Properties predicted by machine learning (not calculations):

ML-DFT-r2SCAN gives Ca2CdTe3 (space group Pnma) an isotopically pure average lattice thermal conductivity at 300 K (r2SCAN, BTE) of 0.72 W/(m K).

ML-r2SCAN+rVV10 with HSE06 band edges predicts that the VS2/single-layer WS2 contact (remark: this method failed a lab check) has a φBn of 1.66 eV.